A fitted model's guesses for possibly hypothetical materials.

* orthorhombic InS (101)/hexagonal WSe2 (0001) interface, fit 2: ML-r2SCAN+rVV10 (remark: this method failed a lab check) ideal work of separation 0.33 J/m2
* rhombohedral GeTe (11-20)/orthorhombic Ca2Si (011) interface: ML-r2SCAN+rVV10 (remark: this method failed a lab check) ideal work of separation 1.50 J/m2
* Im-3m Ta(110) on P42/ncm AuBr(001): ML-r2SCAN+rVV10 (remark: this method failed a lab check) ideal work of separation 2.28 J/m2
* P-3m1 PtSe2(0001) on Fm-3m RbI(100): ML-r2SCAN+rVV10 (remark: this method failed a lab check) ideal work of separation 0.22 J/m2
* rhombohedral KPrO2 (10-14)/cubic Ge (110) interface, fit 3: ML-r2SCAN+rVV10 (remark: this method failed a lab check) ideal work of separation 0.63 J/m2
* fcc Au (110)/orthorhombic YCuS2 (001) interface, fit 3: ML-r2SCAN+rVV10 (remark: this method failed a lab check) ideal work of separation 0.95 J/m2
* hexagonal PbI2 (0001) [4H polytype]/rhombohedral RbPrSe2 (10-14) interface: ML-r2SCAN+rVV10 (remark: this method failed a lab check) ideal work of separation 0.24 J/m2
* orthorhombic SrRuO3 (100)/tetragonal Nb5Te4 (110) interface, fit 4: ML-r2SCAN+rVV10 (remark: this method failed a lab check) ideal work of separation 1.39 J/m2
* NiAs-type RhTe (10-10)/orthorhombic CrSBr (001) interface: ML-r2SCAN+rVV10 (remark: this method failed a lab check) ideal work of separation 0.23 J/m2
* Pm-3m KZnF3(100) on R-3m CaCN2(01-12): ML-r2SCAN+rVV10 (remark: this method failed a lab check) ideal work of separation 1.04 J/m2
* P63/mmc Hf(10-10) on P4mm PbTiO3(210), fit 3: ML-r2SCAN+rVV10 (remark: this method failed a lab check) ideal work of separation 3.32 J/m2
* orthorhombic P (010)/rhombohedral RbNdS2 (0001) interface, fit 2: ML-r2SCAN+rVV10 (remark: this method failed a lab check) ideal work of separation 0.25 J/m2
* cubic BaS (100)/fcc Cu (100) interface, fit 2: ML-r2SCAN+rVV10 (remark: this method failed a lab check) ideal work of separation 1.05 J/m2
* hexagonal La (0001)/Pu2C3-type Y2C3 (100) interface: ML-r2SCAN+rVV10 (remark: this method failed a lab check) ideal work of separation 1.89 J/m2
* cubic RbCl (100)/cubic InSb (100) interface: ML-r2SCAN+rVV10 (remark: this method failed a lab check) ideal work of separation 0.27 J/m2
* bcc Li (100)/orthorhombic PdSi (011) interface: ML-r2SCAN+rVV10 (remark: this method failed a lab check) ideal work of separation 2.25 J/m2